Estimated by a model fitted to DFT

ML-estimated r2SCAN run on tetragonal ZrO2, S_i in charge state -2 finished: migration barrier = 1.26 eV